ML estimates for possibly hypothetical materials

compound, space group, case, theory, result
Cs2 Ge2 Hg3 S12 V1, P2_12_12, -, ML-r2SCAN+rVV10, hole effective mass m_p* 8.3 m₀
Al1 C1 Ge1 N1, P3m1, "neutral N vacancy, N-rich", ML-r²SCAN, E_form 4.90 eV